## Ir₆CePt in P4/mmm, no. 123
ML-r2SCAN results
wavelength (dip in reflectance): 467 nm